Surrogate-model predictions

| formula | space group | case | theory | remark | result |
|---|---|---|---|---|---|
| ZrO2 | P42/nmc | vacancy-mediated Hf_Zr (V_Zr partner) in charge state -4, tetragonal | surrogate r2SCAN | - | long-range migration barrier 3.26 eV |
| cubic GaP | - | one N atom in place of a host P atom as a nearest neighbour of the Be interstitial | ML-estimated HSE06 | - | E_B (neutral) 0.76 eV |
| 4H-SiC | - | vanadium substituting for Si next to In substituting for Si | estimated HSE06 | - | binding energy (positive if they attract) (In_Si(-1) + vanadium_Si(+1) → In_Si–vanadium_Si(0)) 0.7 eV |
| tetragonal SrTiO3 | - | complex of a Se_O substitution and an extra, interstitial Co atom | estimated HSE06 | - | complex binding energy, Se_O(+6) + Co_i(+2) → Se_O–Co_i(+8) -0.38 eV |
| monoclinic HfO2 | P21/c | P at a site normally held by O in the first coordination shell of Ti at a site normally held by Hf | ML-HSE06 | shallow levels aren't counted | -2/-3 charge-state transition energy above the VBM 5.65 eV |
| cubic gallium antimonide | - | Si-on-Sb substitution paired with interstitial vanadium | ML-predicted DFT-HSE06 | - | binding energy (positive if they attract) (Si_Sb(-1) + vanadium_i(+1) → Si_Sb–vanadium_i(0)) 0.47 eV |
| SnO2 | P42/mnm | interstitial Cr diffusion, rutile, charge +4 | ML-estimated HSE06 | - | migration barrier 1.18 eV |
| zinc-blende GaAs | F-43m | indium on the gallium site next to an extra, interstitial iron atom | ML-HSE06 | - | binding energy of the neutral pair 0.03 eV |